Estimated by a model fitted to DFT

* crystalline InGaZnO4, with Ga and Zn ordered in rows, La_Zn-V_In complex: ML-estimated HSE06 (remark: shallow levels aren't counted) +1/-1 level relative to the VBM 1.16 eV
* monoclinic HfO2, Ca on Hf's site next to interstitial N: ML-HSE06 (remark: shallow levels aren't counted) energy of the -3/-5 transition above the valence band top 4.14 eV
* α-quartz SiO2, C on O's site next to a vacancy of Si: ML-estimated HSE06 binding energy (positive if they attract) (C_O(-1) + v_Si(-2) → C_O–v_Si(-3)) 3.58 eV
* hafnon (HfSiO4), nearest-neighbour configuration of Si occupying one Hf site and one Mg atom in place of a host Si atom: surrogate HSE06 binding energy of the complex formed via Mg_Si(-1) + Si_Hf(0) → Mg_Si–Si_Hf(-1) 1.26 eV